{"compound": "amorphous Ga23Sb9Si18Te40Se10", "method": "an ML model of a learned potential", "ρ_mass [g/cc]": 4.73}
{"compound": "amorphous SiO2-Sc2O3 (molar ratio 90.7:9.3)", "method": "an ML model of a learned potential", "ρ_mass [g/cc]": 2.35}
{"compound": "amorphous Ga30Si13S57", "method": "an ML model of a learned potential", "ρ_mass [g/cc]": 2.88}
{"compound": "amorphous GeO2-TiO2-La2O3 (molar ratio 76.9:20.5:2.6)", "method": "an ML model of a learned potential", "ρ_mass [g/cc]": 3.56}
{"compound": "amorphous SiO2-Ta2O5-Al2O3 (molar ratio 70.1:20.1:9.7)", "method": "an ML model of a learned potential", "ρ_mass [g/cc]": 3.73}
{"compound": "amorphous As83Ti17 oxynitride with 13% N", "method": "an ML model of a learned potential", "ρ_mass [g/cc]": 3.90}
{"compound": "amorphous La0.66Ti0.34O0.94N0.49", "method": "an ML model of a learned potential", "ρ_mass [g/cc]": 5.48}
{"compound": "amorphous Si0.9Sc0.08Ta0.02O1.22N0.5", "method": "an ML model of a learned potential", "ρ_mass [g/cc]": 2.74}
{"compound": "amorphous Sb78Ge14S8", "method": "an ML model of a learned potential", "ρ_mass [g/cc]": 5.63}
{"compound": "amorphous Si0.65Ta0.35O1.4N0.52", "method": "an ML model of a learned potential", "ρ_mass [g/cc]": 4.37}
{"compound": "amorphous Ga55S24Sb14Se7", "method": "an ML model of a learned potential", "ρ_mass [g/cc]": 4.54}
{"compound": "amorphous Si0.84Mg0.16O1.65N0.12", "method": "an ML model of a learned potential", "ρ_mass [g/cc]": 2.37}
{"compound": "amorphous Si10Se90", "method": "an ML model of a learned potential", "ρ_mass [g/cc]": 3.78}
{"compound": "amorphous Si35Al34Sc31 oxide", "method": "an ML model of a learned potential", "ρ_mass [g/cc]": 2.89}
{"compound": "amorphous SiO2-Al2O3-TiO2 (molar ratio 74.4:16.3:9.3)", "method": "an ML model of a learned potential", "ρ_mass [g/cc]": 2.35}
{"compound": "amorphous Ge35Sb12As12Te41", "method": "an ML model of a learned potential", "ρ_mass [g/cc]": 5.45}